Output of a DFT surrogate for real and hypothetical materials (not first-principles results).

Crystal	Symmetry	Functional	Estimated electronic band gap [eV]
cubic Ag₃NbTe₄	P4̄3m, cubic	ML-hybrid DFT (HSE06)	1.65